Machine-learning estimates for materials that may not exist (not first-principles results).

Task: estimate the ML-r2SCAN+rVV10 result for CuNbO3F (space group P-1).
Answer: mean electron mass 10.3 m_e

Task: estimate the ML-r²SCAN result for a film of HfAl$_3$ on InGaAs$_2$ (001).
Answer: interface energy 0.79 J/m²

Task: estimate the ML-r²SCAN result for Ni3 P2 Pd1 Pt4(010) (space group Ccc2).
Answer: surface energy 1.41 J/m2

Q: What does ML-r²SCAN give for a film of V on F-terminated diamond (100)?
A: The interface energy is -1.46 J/m².

Task: estimate the ML-r2SCAN+rVV10 with HSE06 band edges result for the point defect O$_\text{S}$ in S2 Sn1 (space group P$\bar{3}$m1) (remark: further charges may be stable).
Answer: transition level above valence band (0/-1) 2.60 eV

Q: What does ML-r²SCAN give for Cr1 S6 Ti2 Zr1 (space group R3)?
A: The shear modulus is 47.1 GPa.

Q: What does ML-r2SCAN+rVV10 give for a film of LaMg (110) on Pb$_2$ZrTiO$_6$ (100) [perovskite (110)] (remark: this method failed a lab check)?
A: The work of separation is 2.58 J/m².

Q: What does ML-r²SCAN give for (Po,Sm)O$_x$-inserted amorphous SiO$_2$/HfO$_2$ (inserted cations: 50% Po, 50% Sm) (remark: a learned potential made the glass; this method failed a lab check; the HfO2 is largely crystalline)?
A: The threshold shift is -0.759 V.